Estimates from a network trained on simulations for known or invented materials.

Q: What does ML-GW (G0W0@r²SCAN) give for Y₂TiO₄(CO₃) (#2)?
A: The predicted band gap is 5.9 eV.

Q: What does ML-HSE06 give for EuAl₂AmO₆ (#44)?
A: The predicted band gap is 1.7 eV.

Q: What does ML-r²SCAN+rVV10 give for the (001) surface of Rb₆C₃₂Te₉ (#25)?
A: The work function is 3.2 eV.

Task: estimate the ML-r²SCAN with HSE06 band edges result for a Li interstitial in Os₂Ge₃ (#60) (at the allowed chemical potentials that minimize its formation energy) (remark: further charges may be stable).
Answer: formation energy with Fermi level in mid gap 1.7 eV

Task: estimate the ML-r2SCAN result for ScGaAl (#194).
Answer: plasma frequency 4.7 eV

Q: What does ML-r²SCAN with hybrid band edges give for the a-B₀.₈Si₀.₂O₁.₆–ML MoTe₂ interface (remark: a learned potential made the glass; this method failed a lab check)?
A: The electron barrier is 3.0 eV.

Q: What does ML-r2SCAN give for melt-quenched amorphous Ge₀.₂₉S₀.₂₉Se₀.₂₃Sb₀.₁₉ (remark: a learned potential made the glass)?
A: The static dielectric constant is 17.

Task: estimate the ML-r2SCAN result for the (20-21) surface of Zr3Ni2IrZn3 (P-62m).
Answer: surface energy 1.8 J/m2

Q: What does an ML model of a dielectric-dependent hybrid with spin–orbit coupling give for the KNbO₃/LaSc₀.₂₅Y₀.₇₅O₃ heterojunction, pseudomorphic on LaInO₃(001) (remark: this method failed a lab check)?
A: The hole barrier from the first layer into the second is 0.4 eV.

Task: estimate the ML-r2SCAN result for a neutral Se vacancy in CdPt₂Se₃ (#164) (Se-rich).
Answer: formation energy 2.6 eV

Q: What does ML-r²SCAN+rVV10 with HSE06 band edges give for the tetragonal NbAs(101)/monoclinic Cu₂GeSe₃(010) contact (remark: this method failed a lab check)?
A: The electron barrier is 0.0 eV.

Task: estimate the ML-r2SCAN result for Ba4NiLa3Zn3TaO15 (P63mc).
Answer: formation energy -2.8 eV/atom